A fitted model's guesses for known or invented materials

Calculations on the PdBi2/ML SnS contact with ML-r2SCAN+rVV10 with HSE06 band edges (remark: this method failed a lab check) yield an electron barrier height of 0.8 eV.
With ML-r2SCAN+rVV10 with HSE06 band edges, we obtain for the TaSe2/ML SnSe2 contact (remark: this method failed a lab check) an electron barrier height of 0.5 eV.